Estimates from a network trained on simulations for materials that may not exist

formula, space group, method, hyperbolic spectral bandwidth Δ(ħω) [eV]
MgYCu4Zn2, "P4/mmm, tetragonal", ML-r2SCAN, 0.000
Mg5Ti8Mn2V10Au2, P-3m1, ML-r2SCAN, 0.000
BaMnSb6RuRh3, "P63mc, hexagonal", ML-r2SCAN+rVV10, 0.000
Sc2Mg2Zn15, R-3m, ML-r2SCAN, 0.000
SmAgBi2, "P4/nmm, tetragonal", ML-r2SCAN, 0.020
Sr5GaAu2, "P-42m, tetragonal", ML-r2SCAN, 0.000
PtAl6Si2, "P-62m, hexagonal", ML-r2SCAN, 0.000
RhPd2Sn4, "R-3m, rhombohedral", ML-r2SCAN, 0.000
AgMgZn, "P63/mmc, hexagonal", ML-r2SCAN, 0.000
Y3Au4Ga7, C2/m, ML-r2SCAN, 0.000
Ti6ON, "C2/m, monoclinic", ML-r2SCAN, 0.000
Hf2TaNb7Rh14W8, "R3, rhombohedral", ML-r2SCAN, 0.000